ML-r2SCAN with hybrid band edges predicts that a-Ga2Zr2O7 on single-layer WSe2 (remark: a learned potential made the glass; this method failed a lab check) has an electron injection barrier of 0.72 eV.
ML-hybrid DFT (HSE06) gives monoclinic Cl1 H8 N1 O3 S1 Te7 (Cc) a predicted band gap of 1.41 eV.